These calculated values have been blurred a little, so none is exact.

For the pairing energy (isolated defects minus complex) for neutral pair from neutral constituents of an oxygen–silicon divacancy in zircon (ZrSiO₄) (remark: v_O–v_Si can rearrange into a lower defect; v_Si(0) can rearrange into a lower defect; the host may rearrange around v_Si(0); v_Si can rearrange into a lower defect), approximate hybrid DFT (HSE06) yields about 6.3 eV.
If approximate hybrid DFT (HSE06) is used for a pair made of a N substitutional on S and an interstitial H atom in molybdenite (molybdenum disulfide) (P6₃/mmc), the resulting pairing energy (isolated defects minus complex) for neutral pair from neutral constituents is 3.5 eV.
The entry for a Sc₃InN(111) [Pm3̄m]/Ti₃SiC₂(0001) [P6₃/mmc] junction records the approximate r2SCAN+rVV10 ideal work of separation as 4.6 J/m2.
With the approximate r2SCAN with hybrid band edges functional, the valence band offset Ev(4H-SiC) − Ev(Ge₀.₇Si₀.₃O₁.₇₁N₀.₁₉) for the interface between a-Ge₀.₇Si₀.₃O₁.₇₁N₀.₁₉ and 4H-SiC (remark: a learned potential made the glass) works out to about 2.1 eV.
For La on Hf's site next to interstitial H in monoclinic HfO2 (P21/c), the approximate hybrid DFT (HSE06) charge-state transition level (0/+1) referenced to the VBM is about 0.24 eV.
If approximate HSE06+SOC is used for the As impurity occupying Ge site 3 in the amorphous Ti₀.₅₀Ge₀.₅₀ contact film on Ge (sample 1, neighbouring atoms: 5 Ti and 2 Ge), the resulting ΔE_seg (bulk reference) is -1.2 eV.
For a system consisting of the HfSiO₄(100) [I4₁/amd]/AgGaSe₂(101) [I4̄2d] heterojunction, the approximate r2SCAN+rVV10 with HSE06 band edges valence band offset Ev(HfSiO₄) − Ev(AgGaSe₂) is -3.00 eV.
Result for a pair made of a Mg substitutional on Sc and a Si substitutional on Sc in cubic scandium oxide (Ia3̄), approximate hybrid DFT (HSE06) level, pairing energy (isolated defects minus complex) for neutral pair from neutral constituents: 5.1 eV.
The minimum energy found with respect to the nearest pair for charge -2 and defect–defect distance 3.3 Å that approximate DFT (r2SCAN) assigns to a pair made of an Al substitutional on Si and a N substitutional on O in hafnium silicate (I4₁/amd) is -0.7 eV.
System: a pair made of a Zr substitutional on In and an interstitial F atom in c-indium oxide (remark: F_i can rearrange into a lower defect); functional: approximate hybrid DFT (HSE06); pairing energy (isolated defects minus complex) for neutral pair from neutral constituents: 2.24 eV.
Question: For MgTe/Hg0.0625Cd0.9375Te on Hg0.0625Cd0.9375Te(001), what is the conduction band offset Ec(Hg₀.₀₆₂₅Cd₀.₉₃₇₅Te) − Ec(MgTe) in approximate HSE06+SOC? Answer: -1.2 eV.
Density functional theory with approximate HSE06+SOC puts the ΔSBH for electrons for P for Ge in the film (site 7, with 4 Ti and 2 Ge as neighbours) at a contact of amorphous Ti0.33(Si,Ge)0.67 on Si0.5Ge0.5, sample 1 at about -0.1 eV.
Approximate PBE0 | Ga on Al's site next to Sc on Al's site in wurtzite AlN (P63mc) (remark: at or just beyond a band edge in HSE06) | charge-state transition level (−1/0) under the CBM | 0.35 eV
The short answer is that the approximate hybrid DFT (HSE06) pairing energy (isolated defects minus complex) for EF at midgap for Cl on O's site next to Cl on O's site in alpha-Al2O3 (R-3c) is 0.28 eV.
With the approximate r2SCAN+rVV10 with HSE06 band edges functional, the conduction band offset Ec(CaHBr) − Ec(GdGaO₃) for the CaHBr(001) [P4/nmm]/GdGaO₃(001) [Pnma] heterojunction (remark: 4f levels left out) works out to -0.83 eV.
